Estimates, from a fitted model

Columns: ML-estimated cell parameter c [Å]; ML-estimated Debye temperature [kelvins]; ML-estimated thermal conductivity [W/(cm K)]; ML-estimated elastic modulus [GPa]
I-42d NaIn2AgSe4 is 12.3 165 0.010 29.7
SrGdO₃ (R3̄c, no. 167) is 14.3 359 0.068 133
P-3m1 MgGe2N2 is 8.7 484 0.09 151
P-6c2 KZnCCl0.4O3F0.6 is 9.5 350 0.012 58
BaNdFe₂N₅ (P4/mmm, no. 123) is 7.7 378 0.045 149
PrCuTeO (P4/nmm, no. 129) is 9.8 235 0.022 78
I4/mcm BaNd2MnTe5 is 12.8 178 0.0072 55
I4/mmm Ag(CuS)2 is 13.2 229 0.041 56